# Machine-learning estimates (not simulated directly)

Within ML-r²SCAN, HfMoAs4 [Cm] is found to have an elastic constant C44 of 104.1 GPa.